Estimated by a model fitted to DFT

## Pmn21 TaIrTe4(001) on P-3m1 HfSe2(0001)
ML-estimated r2SCAN+rVV10 results
remark: this method failed a lab check: work of separation
separation work: 0.28 J/m²